The Pm_Ca defect in monoclinic Ba2CaAl2P4 (C2/m) was studied in ML-HSE06 hybrid DFT (remark: further charges may be stable; 4f levels left out), where its trap level Et − Ev (+1/0) equals 0.99 eV.
Within ML-HSE06 hybrid DFT, the Ba_H defect in orthorhombic dilithium imide (Li2NH) (Pnma) (remark: further charges may be stable) is found to have a trap level Et − Ev (+1/0) of 2.56 eV.
Within ML-DD-RSH-CAM, Al on Mg's site in CdMg3Se4 (P-43m) (remark: further charges may be stable) is found to have a trap level Et − Ev (+1/0) of 3.79 eV.
Within ML-HSE06 hybrid DFT, Mn on Te's site in Ba2CaTe3 (P-3m1) (remark: further charges may be stable) is found to have a trap level Et − Ev (+1/0) of 1.12 eV.
Within ML-HSE06 hybrid DFT, the Mg_C defect in monoclinic Li4C3 (C2/m) (remark: further charges may be stable) is found to have a trap level Et − Ev (+1/0) of 0.85 eV.
The Al_Mg defect in monoclinic calcium magnesium disilicate (CaMgSi2O6) (C2/c) was studied in ML-r2SCAN with HSE06 band edges (remark: further charges may be stable), where its trap level Et − Ev (+1/0) equals 6.29 eV.
O vacancy in MnAsO2At (P21/m) was studied in ML-DD-RSH-CAM (remark: further charges may be stable), where its trap level Et − Ev (+1/0) equals 1.03 eV.
Within ML-HSE06 hybrid DFT, Te on Sb's site in Sb2(SeO4)3 (P21/c) (remark: further charges may be stable) is found to have a trap level Et − Ev (+1/0) of 2.82 eV.
Interstitial H in Ag2CdSnSe2S2 (Fmm2) was studied in ML-r2SCAN+rVV10 with HSE06 band edges (remark: further charges may be stable), where its trap level Et − Ev (+1/0) equals 0.87 eV.
Within ML-HSE06 hybrid DFT, the O_Te defect in hexagonal ordered W0.5Mo0.5Te2 (P-6m2) (remark: further charges may be stable) is found to have a trap level Et − Ev (+1/0) of 0.03 eV.
Within ML-r2SCAN with HSE06 band edges, the V_O defect in ringwoodite (dimagnesium silicate) (remark: further charges may be stable) is found to have a trap level Et − Ev (+1/0) of 3.51 eV.
The V_S defect in orthorhombic Ca2FeSn6Hg3S12 (Imm2) was studied in ML-r2SCAN+rVV10 with HSE06 band edges (remark: further charges may be stable), where its trap level Et − Ev (+1/0) equals 0.54 eV.